Provenance: each value below was estimated by a machine-learned model emulating the named method, and none was calculated or measured. Some random noise has been added.

Result for one Zr atom in an interstitial position at the interface of Si(110) with an overlayer of TaNi$_2$Ga (remark: an idealized interface), ML-estimated DFT (r2SCAN) level, interface segregation energy (lowest-energy interface site minus semiconductor bulk site): -2.7 eV.
For the F interstitial at the Pd/SiGe(110) interface (remark: an idealized interface), the dopant segregation energy (positive if the dopant prefers the semiconductor interior to every interface site) expected from ML-estimated DFT (r2SCAN) is about -0.9 eV.
With exchange and correlation described by ML-estimated DFT (r2SCAN), the energy of segregation (dopant at the optimal interface site minus dopant in the semiconductor) for the NiSi$_2$/Si(110) interface with one Mn atom in an interstitial position (remark: an idealized interface) is -2.2 eV.
Within the ML-estimated DFT (r2SCAN) approximation, the interfacial segregation energy (energy at the preferred interface site, taking the semiconductor interior as zero) for the NbAu$_2$/Si(111) interface with As substituting for Si (remark: an idealized interface) takes the value -0.57 eV.
In this work, the bulk-to-interface transfer energy (dopant energy at the best interface site minus that in the semiconductor) for one Au atom in an interstitial position at the interface that Ge(001) forms with amorphous La$_{0.6}$Al$_{0.4}$O$_{1.5}$ (remark: an idealized interface; a learned potential made the glass) at the ML-estimated DFT (r2SCAN) level is -2.2 eV.
ML-estimated DFT (r2SCAN) predicts the minimum segregation energy (interface minus semiconductor interior, at the most favourable site) for a substitutional Se atom at the plane of contact between Sc and Ge(110) (remark: an idealized interface) to be about -3.7 eV.
